Approximate values from a learned model for possibly hypothetical materials (not calculations):

Calculations on BaMoS4 (space group Aea2) with ML-r2SCAN+U (remark: without LO-TO splitting) yield a highest zone-center phonon frequency of 508 cm⁻¹. Calculations on LiZrSbO₅ (space group I4/m) with ML-r2SCANh (remark: without LO-TO splitting) yield a highest zone-center phonon frequency of 817 cm⁻¹. With ML-r2SCAN meta-GGA, we obtain for Ag3CuF8 (space group R-3m) (remark: without LO-TO splitting) a highest zone-center phonon frequency of 464 cm⁻¹. Calculations on CNbN₂ (space group P4/mmm) with ML-r2SCAN meta-GGA (remark: without LO-TO splitting) yield a highest zone-center phonon frequency of 1440 cm⁻¹. With ML-r2SCAN meta-GGA, we obtain for Sr₃CoNbN₄ (space group P2₁/c) (remark: without LO-TO splitting) a highest zone-center phonon frequency of 832 cm⁻¹. With ML-r2SCAN+rVV10, we obtain for K2Ba6Sb5HC (space group I4/mcm) (remark: without LO-TO splitting) a highest zone-center phonon frequency of 1217 cm⁻¹. Calculations on SrCuSn2O6 (space group P-1) with ML-r2SCAN meta-GGA (remark: without LO-TO splitting) yield a highest zone-center phonon frequency of 663 cm⁻¹. With ML-r2SCAN meta-GGA, we obtain for SrAl₂S₄ (strontium thioaluminate) (space group Fd3̄m) (remark: without LO-TO splitting) a highest zone-center phonon frequency of 449 cm⁻¹. With ML-r2SCANh, we obtain for Cd₂Ti₃O₈ (space group R32) (remark: without LO-TO splitting) a highest zone-center phonon frequency of 739 cm⁻¹. Calculations on As₂O₅ (diarsenic pentoxide) (space group Pnma) with ML-r2SCAN+U (remark: without LO-TO splitting) yield a highest zone-center phonon frequency of 1009 cm⁻¹. With ML-r2SCAN meta-GGA, we obtain for Na₃N (sodium nitride) (space group Pm3̄m) (remark: without LO-TO splitting) a highest zone-center phonon frequency of 388 cm⁻¹. With ML-r2SCAN meta-GGA, we obtain for AcGa₃BiOF₁₂ (space group P3m1) (remark: without LO-TO splitting) a highest zone-center phonon frequency of 629 cm⁻¹. With ML-r2SCAN+U, we obtain for spinel magnesium manganite (space group I4₁/amd) (remark: without LO-TO splitting) a highest zone-center phonon frequency of 669 cm⁻¹. Calculations on ZnBAsS (space group R3m) with ML-r2SCAN meta-GGA (remark: without LO-TO splitting) yield a highest zone-center phonon frequency of 684 cm⁻¹. Calculations on CaMg₃Te₄ (space group P4̄3m) with ML-r2SCAN meta-GGA (remark: without LO-TO splitting) yield a highest zone-center phonon frequency of 266 cm⁻¹. Calculations on RbBa₂NpO₅ (space group Immm) with ML-r2SCAN+U (remark: without LO-TO splitting) yield a highest zone-center phonon frequency of 623 cm⁻¹. Calculations on NaNd(SO₄)₂ (space group Pnma) with ML-r2SCAN meta-GGA (remark: without LO-TO splitting) yield a highest zone-center phonon frequency of 1270 cm⁻¹. With ML-r2SCAN meta-GGA, we obtain for V2Co7GePd2Pt5 (space group P4/mmm) (remark: without LO-TO splitting) a highest zone-center phonon frequency of 285 cm⁻¹. Calculations on RbMg₂InSe₄ (space group Cm) with ML-r2SCAN+rVV10 (remark: without LO-TO splitting) yield a highest zone-center phonon frequency of 330 cm⁻¹. With ML-r2SCANh, we obtain for NaLi₂CrRhS₆ (space group I4̄2m) (remark: without LO-TO splitting) a highest zone-center phonon frequency of 467 cm⁻¹. With ML-r2SCAN+U, we obtain for Ca₃Fe₃SbSi₂O₁₄ (space group P321) (remark: without LO-TO splitting) a highest zone-center phonon frequency of 974 cm⁻¹. Calculations on RbGdP₄O₁₂ (space group P2₁/c) with ML-r2SCAN meta-GGA (remark: without LO-TO splitting) yield a highest zone-center phonon frequency of 1332 cm⁻¹. Calculations on Cu2FeAlO4 (space group Pmn21) with ML-r2SCAN+U (remark: without LO-TO splitting) yield a highest zone-center phonon frequency of 775 cm⁻¹. With ML-r2SCAN meta-GGA, we obtain for Rb3AuO3 (space group P42/mnm) (remark: without LO-TO splitting) a highest zone-center phonon frequency of 587 cm⁻¹.